Output of a DFT surrogate for materials that may not exist

Calculations on orthorhombic SrRh2Fe (No. 62) with ML-DFT (r2SCAN) yield an optical absorption per unit volume of a small spherical particle in water between 400 and 700 nm of 14 μm²/μm³.
Calculations on trigonal Mg2AlBi2 (No. 164) with ML-r²SCAN+rVV10 yield a density of states at the Fermi level with spin-orbit coupling of 0.32 per eV per atom.
With ML-DFT (r2SCAN), we obtain for rhombohedral Ir2AsSn4 (No. 166) an atomisation energy per atom including spin-orbit effects of 4.2 eV atom⁻¹.
With ML-r²SCAN+U shifted to the HSE06 gap, we obtain for monoclinic MgCoMn3O8 (No. 8) an index of refraction at 589 nm of 2.5.